Estimated by a model fitted to DFT

| formula | functional | remark | result |
|---|---|---|---|
| tetragonal La2BiO2(101)/cubic ScPd3(100) interface | estimated r²SCAN+rVV10 | - | work of separation per unit area 2.03 J/m^2 |
| hexagonal Pd2Si(10-10)/orthorhombic BaH2(011) interface | estimated r²SCAN+rVV10 | this method failed a lab check: work of separation | work of separation per unit area 1.62 J/m^2 |
| cubic Si(100)/cubic C(100) interface | estimated r²SCAN+rVV10 | - | work of separation per unit area 4.54 J/m^2 |
| orthorhombic NbB(010)/tetragonal Y2BiO2(103) interface | estimated r²SCAN+rVV10 | - | work of separation per unit area 2.55 J/m^2 |
| hexagonal TaS2(0001)/rhombohedral YOF(0001) interface | estimated r²SCAN+rVV10 | this method failed a lab check: work of separation | work of separation per unit area 0.3 J/m^2 |
| cubic Cu15Si4(110)/cubic Ag(110) interface | estimated r²SCAN+rVV10 | - | work of separation per unit area 2.4 J/m^2 |
| cubic Na2Te(110)/tetragonal AgInTe2(110) interface | estimated r²SCAN+rVV10 | - | work of separation per unit area 0.44 J/m^2 |
| tetragonal HfO2(100)/monoclinic BiVO4(010) interface | estimated r²SCAN+rVV10 | - | work of separation per unit area 1.05 J/m^2 |
| Fd-3m LuRh2(110) on R-3m RbDyO2(10-14) | estimated r²SCAN+rVV10 | this method failed a lab check: work of separation | work of separation per unit area 1.48 J/m^2 |
| cubic Au(100)/tetragonal CuGaSe2(110) interface | estimated r²SCAN+rVV10 | this method failed a lab check: work of separation | work of separation per unit area 1.08 J/m^2 |
| cubic TmAu(110)/hexagonal PdTe(10-10) interface | estimated r²SCAN+rVV10 | - | work of separation per unit area 2.04 J/m^2 |
| cubic PrMg(100)/cubic CoGa(110) interface | estimated r²SCAN+rVV10 | - | work of separation per unit area 2.72 J/m^2 |
| cubic Al(100)/tetragonal NdOCl(001) interface | estimated r²SCAN+rVV10 | this method failed a lab check: work of separation | work of separation per unit area 0.29 J/m^2 |
| orthorhombic ScSi(010)/monoclinic Hf2Te(001) interface | estimated r²SCAN+rVV10 | - | work of separation per unit area 1.66 J/m^2 |
| I4/mmm Ba2ZrO4(001) on Pnma BaCu2Se2(100) | estimated r²SCAN+rVV10 | - | work of separation per unit area 1.24 J/m^2 |
| orthorhombic PtGe(001)/cubic AgCl(100) interface | estimated r²SCAN+rVV10 | this method failed a lab check: work of separation | work of separation per unit area 0.97 J/m^2 |
| Zn(0001)/Ta-terminated Ta2N(10−11) | estimated r²SCAN+rVV10 | this method has passed no lab check, and failed one on pairs that react | interface separation energy 3.43 J/m^2 |
| cubic YbHg(111)/orthorhombic Cu3Al(100) interface | estimated r²SCAN+rVV10 | - | work of separation per unit area 2.26 J/m^2 |
| P4/mmm NbRu(101) on Im-3m Li(100) | estimated r²SCAN+rVV10 | - | work of separation per unit area 2.1 J/m^2 |
| tetragonal TiAl3(112)/4H SiC(11-20) interface | estimated r²SCAN+rVV10 | this method failed a lab check: work of separation | work of separation per unit area 2.98 J/m^2 |
| hexagonal Pt2B(0001)/rhombohedral LiTaO3(11-20) interface | estimated r²SCAN+rVV10 | this method failed a lab check: work of separation | work of separation per unit area 1.23 J/m^2 |
| cubic KH(100)/rhombohedral RbYS2(10-11) interface | estimated r²SCAN+rVV10 | - | work of separation per unit area 0.25 J/m^2 |
| V(110)/rutile-type GeO2(110) | estimated r²SCAN+rVV10 | this method failed a lab check: a work of adhesion's change between two substrates | interface separation energy 3.12 J/m^2 |
| cubic TiPtGe(100)/hexagonal SrCuAs(10-10) interface | estimated r²SCAN+rVV10 | - | work of separation per unit area 1.61 J/m^2 |